Estimates for ideal, clean interfaces

R-3m Y2C(10-14) on I4/mcm Mo5Si3(110) was studied in surrogate r²SCAN+rVV10, where its work of separation equals 2.68 J/m². hexagonal Ru(0001)/tetragonal PdHg(110) was studied in surrogate r²SCAN+rVV10, where its work of separation equals 2.99 J/m². Within surrogate r²SCAN+rVV10, Fm-3m ThP(100) on Pnnm FeAs2(101) (remark: this method failed a lab check: work of separation) is found to have a work of separation of 2.06 J/m². P213 RhSi(100) on Fd-3m Si(111) was studied in surrogate r²SCAN+rVV10 (remark: this method failed a lab check: work of separation), where its work of separation equals 2.59 J/m². Within surrogate r²SCAN+rVV10, Fm-3m Al(110) on P-4m2 Si3Ge(112) [diamond structure (110)] (remark: this method failed a lab check: work of separation) is found to have a work of separation of 1.97 J/m². Within surrogate r²SCAN+rVV10, cubic AcH2(111)/tetragonal CdSnP2(110) (remark: this method failed a lab check: work of separation) is found to have a work of separation of 1.48 J/m². Within surrogate r²SCAN+rVV10, orthorhombic Sr2Ge(100)/rhombohedral GaF3(01-12) is found to have a work of separation of 1.12 J/m². Within surrogate r²SCAN+rVV10, orthorhombic BiF3(100)/hexagonal CdS(11-20) is found to have a work of separation of 0.49 J/m². P213 PtAl(110) on F-43m SiGe(110) was studied in surrogate r²SCAN+rVV10 (remark: this method failed a lab check: work of separation), where its work of separation equals 2.71 J/m². tetragonal TiAl(001)/cubic NiMnSb(100) was studied in surrogate r²SCAN+rVV10, where its work of separation equals 4.14 J/m². Within surrogate r²SCAN+rVV10, cubic PbTe(100)/trigonal MgCl2(0001) is found to have a work of separation of 0.21 J/m². Within surrogate r²SCAN+rVV10, Pm-3m TmIn3(100) on I4/mmm Ba2ZrO4(001) (remark: this method failed a lab check: work of separation) is found to have a work of separation of 0.85 J/m². Within surrogate r²SCAN+rVV10, Be(0001) on K-ended KMgF3(001) (cubic perovskite structure) (remark: this method failed a lab check: a work of adhesion's change between two substrates) is found to have a work of separation of 0.27 J/m². hexagonal SrAg5(10-10)/chalcopyrite CuBS2(101) was studied in surrogate r²SCAN+rVV10 (remark: this method failed a lab check: work of separation), where its work of separation equals 1.74 J/m². Within surrogate r²SCAN+rVV10, bcc Li(110)/cubic Nb3Al2C(100) is found to have a work of separation of 2.27 J/m². trigonal SrMg2As2(10-11)/rhombohedral Sr2NI(0001) was studied in surrogate r²SCAN+rVV10, where its work of separation equals 0.22 J/m².